Rough figures, taken from calculations and perturbed at random

wurtzite AlN, Ga_Al-Ga_Al complex by approximate HSE06 -> Fermi-level-dependent binding energy at mid-gap 0.15 eV
wurtzite GaN, Be on Ga's site next to In on Ga's site by approximate HSE06 -> neutral-state association energy 0.16 eV
baddeleyite-type HfO2, nearest-neighbor pair of Sn at a Hf site and Lu replacing a Hf atom by approximate HSE06 -> binding energy (positive if they attract) (Lu_Hf(-1) + Sn_Hf(-2) → Lu_Hf–Sn_Hf(-3)) -0.2 eV
zircon-type HfSiO4, one P atom in place of a host Si atom as a nearest neighbour of P occupying one Si site by approximate HSE06 (remark: some electrons of P_Si–P_Si(-4) may be the host's own; P_Si–P_Si(-4) may not be converged; some electrons of P_Si(-3) may be the host's own) -> binding energy of the pair in charge state -4 -0.42 eV
beta-Ga2O3, Ca_Ga-N_O complex by approximate HSE06 (remark: Ca_Ga–N_O(+1) has rearranged away from the named sites; the host may rearrange around Ca_Ga–N_O(+1)) -> transition level above valence band (+1/-1) 2.28 eV
β-Si3N4, complex of Hf on the Si site and a Hf atom occupying a Si site by approximate HSE06 -> -1/-2 ionization level above the VBM 4.33 eV
wurtzite BeO in P63mc, F atom occupying an O site next to a H atom at an interstitial site by approximate HSE06 -> thermodynamic 0/-2 level above the valence band 8.48 eV
h-BN in P63/mmc, Al-on-B substitution immediately neighbouring the C_N substitutional defect by approximate HSE06 -> ε(0/-1) − E_V 2.36 eV
4H-SiC, S on C's site next to a vacancy of C by approximate HSE06 -> transition level above valence band (+3/+2) 0.24 eV
hexagonal La2O3 in P-3m1, Y on La's site by approximate HSE06 (remark: a level of Y_La(-1) may be missing) -> 0/-1 level relative to the VBM 5.43 eV
YOF in R-3m, interstitial Ni with charge +2, rhombohedral, unpaired electrons: 2 by approximate r2SCAN (remark: In r2SCAN the search met a form with two or more host atoms on other elements' sites, 2.5 eV under the path's top) -> migration barrier (within the (0 0 1) plane) 3.13 eV
zircon (ZrSiO4), V_Zr vacancy beside P substituting for Si by approximate HSE06 (remark: P_Si–v_Zr can rearrange into a lower defect; the host may rearrange around v_Zr(0)) -> neutral-state association energy 5.41 eV
diamond-cubic Ge in Fd-3m, 1NN complex of the V_Ge defect with Si occupying one Ge site by approximate HSE06 (remark: Si_Ge–v_Ge(-4) is lower with its parts further apart; at or just beyond a band edge in HSE06) -> -3/-4 ionization level above the VBM 0.38 eV
cuprite Cu2O, Na at a site normally held by Cu and a single Mg atom replacing Cu side by side by approximate HSE06 (remark: the host may rearrange around Mg_Cu–Na_Cu(-1); the host may rearrange around Mg_Cu(-1)) -> binding energy when E_F lies at the conduction band's bottom 0.44 eV
monoclinic ZrO2 in P21/c, Cl on the O site paired with Ge replacing a Zr atom by approximate HSE06 (remark: Cl_O–Ge_Zr(+5) may not be converged; the host may rearrange around Cl_O–Ge_Zr(+5); the host may rearrange around Cl_O(+3)) -> binding energy with the Fermi level at the host's own trapped hole's level 0.9 eV
zinc-blende CdTe in F-43m, nearest-neighbor pair of a Ga_Cd substitution and an As_Te substitution by approximate HSE06 -> binding energy for all-neutral constituents 1.57 eV
diamond (C), nearest-neighbour pair of the S_C substitutional defect and substitutional Be on the C site by approximate HSE06 -> binding energy associated with Be_C(-2) + S_C(+2) → Be_C–S_C(0) 6.38 eV
cubic Y2O3 in Ia-3, Al on Y's site next to Si on Y's site by approximate HSE06 (remark: some electrons of Al_Y–Si_Y(-2) may be the host's own) -> fixed-charge binding energy (q = -2) 0.19 eV
α-Al2O3, first-neighbour pair formed by an interstitial Cu atom and a single C atom replacing O by approximate HSE06 (remark: a level of C_O–Cu_i may be missing) -> neutral complex dissociation energy 5.32 eV
TiO2 in I41/amd, Ag in interstitial configuration, q = +1, anatase by approximate HSE06 -> rate-limiting migration barrier (in all three dimensions) 0.79 eV
silicon, Sb-on-Si substitution with the C_Si substitutional defect as its nearest neighbour by approximate HSE06 -> binding energy (positive if they attract) (between neutral defects) 0.17 eV
ZnSe in F-43m, interstitial hafnium diffusion, zinc-blende, charge +4 by approximate HSE06 (remark: In r2SCAN a form with the displaced host atom further from the guest, or the host further rearranged, lies up to 0.1 eV below the lowest compact form) -> migration barrier (in all three dimensions) 0.97 eV
Hf0.5Zr0.5O2 in hafnia's polar orthorhombic form, with Hf and Zr in alternate (001) planes, Ga interstitial with charge +3 by approximate r2SCAN -> migration barrier (along [1 0 0]) 1.98 eV
Si2N2O, -1 state of interstitially diffusing Cl, orthorhombic by approximate r2SCAN -> long-range migration barrier (along [0 0 1]) 1.06 eV
Au, Nb_Au bound to a nearest-neighbour Au vacancy, fcc by approximate r2SCAN -> rate-limiting migration barrier (in all three dimensions) 1.56 eV
In0.5Ga0.5As, with In and Ga in alternate (001) planes (the real alloy is mostly random), nearest-neighbor pair of Sn on the In site and Be replacing a Ga atom by approximate HSE06 (remark: Be_Ga–Sn_In(0) can rearrange into a lower defect) -> binding energy (positive if they attract) (Fermi level at the valence band's top) 0.19 eV
zinc-blende GaP, Mn on interstitial sites in the 0 charge state, unpaired electrons: 3 by approximate r2SCAN -> kinetic barrier to long-range diffusion (in all three dimensions) 0.59 eV
wurtzite ZnO in P63mc, single N atom replacing O next to the N_O substitutional defect by approximate HSE06 (remark: the host may rearrange around N_O–N_O(+3); the host may rearrange around N_O(+3)) -> energy lowering upon pairing, N_O(0) + N_O(+3) → N_O–N_O(+3) 3.87 eV
crystalline InGaZnO4, with Ga and Zn ordered in rows, lithium at a zinc site next to a F_i interstitial by approximate HSE06 (remark: Li_Zn–F_i(0) can rearrange into a lower defect; Li_Zn–F_i can rearrange into a lower defect) -> location of ε(+1/0) above the valence band edge 0.52 eV
zinc-blende GaAs in F-43m, In on Ga's site next to Sn on Ga's site by approximate HSE06 -> binding energy (Fermi level at the conduction band's bottom) 0.21 eV
bixbyite In2O3, C on O's site next to C on O's site by approximate HSE06 (remark: a level of C_O–C_O may be missing) -> binding energy of the +2 complex 4.92 eV
CaF2 in Fm-3m, Cr migration by the interstitial mechanism, fluorite-type, charge +3, unpaired electrons: 3 by approximate r2SCAN -> hopping barrier for long-range diffusion (in all three dimensions) 1.95 eV